Estimated by a model fitted to DFT

Compound & Theory & Remark & W$_{sep}$ [J/m2] \\
\hline
film of fcc copper (111) on monoclinic Nb$_{2}$Se$_{3}$ (10-1) & surrogate r2SCAN+rVV10 & - & 1.3 \\
film of tetragonal iron platinum (100) on bcc chromium (110) & surrogate r2SCAN+rVV10 & - & 4.85 \\
film of cubic Ta$_{3}$Al$_{2}$C (110) on monoclinic magnesium tungstate (110) & surrogate r2SCAN+rVV10 & this method failed a lab check: work of separation & 1.67 \\
film of hexagonal niobium disilicide (10-10) on tetragonal indium bismuthide (001) & surrogate r2SCAN+rVV10 & - & 1.2 \\
nickel (111) on top of Al$_{2}$SiO$_{5}$ (001) (andalusite structure) & surrogate r2SCAN+rVV10 & this method failed a lab check: a work of adhesion's change between two substrates & 1.08 \\
film of cubic iron (100) on trigonal Sm$_{2}$O$_{2}$Se (01-11) & surrogate r2SCAN+rVV10 & this method failed a lab check: work of separation & 1.74 \\
film of trigonal SrMg$_{2}$N$_{2}$ (0001) on cubic beryllium selenide (111)A & surrogate r2SCAN+rVV10 & - & 2.15 \\
film of cubic potassium magnesium fluoride (100) on tetragonal zinc tin arsenide (110) & surrogate r2SCAN+rVV10 & - & 0.36 \\
Cmc21 Ge2ON2(100) on Immm RbO(011) & surrogate r2SCAN+rVV10 & - & 1.13 \\
film of L21 Co$_{2}$FeAl (100) on tetragonal InGaAs$_{2}$ (100) [zincblende (110)] & surrogate r2SCAN+rVV10 & this method failed a lab check: work of separation & 2.64 \\
film of L12 ThRh$_{3}$ (110) on bcc chromium (100) & surrogate r2SCAN+rVV10 & - & 4.98 \\
film of orthorhombic dimolybdenum carbide (010) on rosiaite-type lead metaantimonate (11-20) & surrogate r2SCAN+rVV10 & this method failed a lab check: work of separation & 3.53 \\
film of hexagonal Nb$_{2}$AlC (0001) on cubic YPt$_{3}$ (111) & surrogate r2SCAN+rVV10 & - & 4.47 \\
film of fcc copper (110) on h-YInO$_{3}$ (10-10) & surrogate r2SCAN+rVV10 & this method failed a lab check: work of separation & 1.49 \\
film of titanium disilicide (010) (Cmcm) on cubic germanium telluride (110) & surrogate r2SCAN+rVV10 & this method failed a lab check: work of separation & 1.8 \\
P42/mnm CoGa3(111) on Cmc21 MoP2(111) & surrogate r2SCAN+rVV10 & - & 2.1 \\